Machine-learning estimates, not calculations

trigonal Ta2C(0001) on a rhombohedral MoS2(0001) substrate
functional: estimated r2SCAN+rVV10
remark: this method failed a lab check: work of separation
ideal work of separation (W_sep): 2.27 J/m²

antifluorite Mg2Si(110) on a cubic ZrO2(110) substrate
functional: estimated r2SCAN+rVV10
ideal work of separation (W_sep): 1.67 J/m²